Surrogate-model predictions for materials that may not exist (not calculations)

Pt4Br5F11 [No. 1]; ML-r2SCAN+rVV10; hole mass: 7.3 m_e
LiTlF4(0 1 1) slab [No. 14]; ML-r2SCAN+rVV10; ionization energy: 9.42 eV
RuSi2O6(2 1 0) slab [No. 96]; ML-r2SCAN; surface energy: 1.40 J/m2
Cu3Ga3Al4(1 1 0) slab [No. 229]; an ML model of the study of adsorption in HSE06+D4 (starting from r2SCAN's structures); adsorption energy of NH3 by HSE06+D4: -0.89 eV
Sc2SiS [No. 63]; ML-HSE06; predicted band gap: 0.00 eV
1L-BiOCl/Ti2CCl2 interface; ML-r2SCAN+rVV10; unrelaxed work of separation: 0.22 J/m²
Zn2O [No. 63], neutral vacant zinc site, zinc chemical potential at its upper limit; ML-r2SCAN; defect formation energy: 0.46 eV
a-Sc0.7Si0.3O2 on a 1L-MoSe2 substrate; ML-r2SCAN with hybrid band edges (remark: a learned potential made the glass; this method failed a lab check); electron barrier: 2.09 eV
MgSe [No. 225], zinc-on-magnesium substitution; ML-r2SCAN with HSE06 band edges (remark: further charges may be stable); transition level above valence band (+1/0): 0.06 eV
LiInSe2(0001) slab [No. 166]; ML-r2SCAN; surface energy: 0.34 J/m2
film of V2B3 on AlN(000-1); ML-r2SCAN; interface energy: 3.09 J/m²
film of Yb3Ge5 on InP(100); ML-r2SCAN with HSE06 band edges (remark: this method failed a lab check); electron barrier: 0.03 eV
Sr2In6Al [No. 164]; ML-r2SCAN; plasma frequency: 4.74 eV
Zr8Re10SnGeMo2W6(1 1 0) slab [No. 107]; ML-r2SCAN; surface energy: 2.72 J/m2
anyuiite (AuPb2), (1 0 1) slab; ML-r2SCAN; surface energy: 0.40 J/m2
YInO3 [Pnma]; ML-r2SCAN (remark: without LO-TO splitting); top optical phonon: 633 cm-1
Al4Fe2O9 [No. 206], vacant oxygen site; ML-DD-RSH-CAM (remark: further charges may be stable); transition level above valence band (0/-1): 5.45 eV
film of ScNiGa2 on InAlP2(110); ML-r2SCAN; interface energy: 0.36 J/m²
Pm-3m TlCl(100) on P63/mmc K3Sb(0001); ML-r2SCAN+rVV10 with HSE06 band edges; valence offset (film less substrate): -1.91 eV
LiMg6BiTe8 [Imm2], (010) surface; ML-r2SCAN+rVV10; ionization energy: 5.57 eV
Sr2CaSbO6(1 1 1) slab [No. 14]; ML-r2SCAN; surface energy: 0.89 J/m2
Au3Sb6AsO19 [No. 176]; ML-r2SCAN+rVV10; predicted band gap: 0.20 eV
amorphous In75Sn16Al9 oxide; ML-r2SCAN (remark: a learned potential made the glass); static dielectric constant: 15.4
Ge [R-3m], dilute Nb solute; ML-r2SCAN+rVV10; heat of solution from its element: 1.67 eV
Zn4BeS5 [No. 156]; ML-r2SCAN and HSE06; electronic permittivity: 5.11
HgBeS2 [Pna21], N on S's site, in the growth that favours it most; ML-r2SCAN with HSE06 band edges (remark: further charges may be stable); formation energy with Fermi level in mid gap: 2.72 eV
RhSi on GaSb(110); ML-r2SCAN; interface energy: 0.92 J/m²
Sr2P2S6 [No. 14], fluorine-on-sulfur substitution; ML-r2SCAN with HSE06 band edges (remark: further charges may be stable); transition level above valence band (0/-1): 1.99 eV
amorphous B0.8Mg0.2O1.4 on GaN; ML-r2SCAN with hybrid band edges (remark: a learned potential made the glass; this method failed a lab check); electron barrier: 4.16 eV
ordered Ga0.25Al0.75N [No. 8], pair of Al_Ga and Ga_Al antisite defects, charge: 0; ML-r2SCAN; energy to exchange two nearby atoms: -0.14 eV
Ag2CaSiTe2Se2(1 0 0) slab [No. 5]; an ML model of the study of adsorption in HSE06+D4 (starting from r2SCAN+rVV10's structures); adsorption energy of H by HSE06+D4: 1.15 eV
C8H6BrNS [No. 19]; ML-r2SCAN+rVV10; mean electron mass: 5.2 m_e